A fitted model's guesses for possibly hypothetical materials (not calculations).

| Formula | Case | Functional | Heat of solution from its element [eV] |
|---|---|---|---|
| face-centered cubic Pt | Cr as a dilute alloying solute | ML-r²SCAN | -1.54 |